Estimates, from a fitted model

compound | ML-estimated room-temperature thermal conductivity [W/(cm K)]
Ce₂Cl₂O₁₇W₇: 0.042
Zn₀.₈₄Cd₀.₀₀₃₆Mg₀.₁₁₆₄Be₀.₀₄S: 0.043
As₂Ca₂Yb: 0.024
AlGaS₃: 0.021
Sb₂TeTi₃: 0.037
CuKSi: 0.12
InSe₃Si: 0.013
Ca₄La₃O₁₀Y: 0.015
Fe₃PdSi₄: 0.055
ScNiP: 0.068
Cu₃In: 1.2
Ca₁.₀₀₈Mg₀.₉₈₄Fe₀.₀₀₅Mn₀.₀₀₂₇Zn₀.₀₀₀₃C₂O₆: 0.057
Ta4SiS4 (Pbam): 0.019
Mo₂O₁₃Re₂: 0.036
MgS₄Tm₂: 0.033
In₀.₅Ge₀.₅Te: 0.011
Sc₀.₀₄Al₀.₉₆N: 0.27
Cd₃N₂: 0.065
CrTlO2: 0.046
Sb₃Te₄: 0.027
orthorhombic CuSe₅Ta₂ (Cmcm): 0.018
Sc1.35Yb0.65Si2O7: 0.051
Rb3Bi2Cl3Br6: 0.0027
AgOSeY: 0.017
Nb₄S₈W: 0.041
As₅PtSc₆: 0.11
RbEu2NaSe3: 0.012
triclinic Ag₃LiO₅W (P1̄): 0.010
Sr0.8Mg0.2O: 0.037
Mo5P2.1B0.9: 0.18
BiNaOS: 0.012
LiY₀.₆₉Lu₀.₃₁F₄: 0.043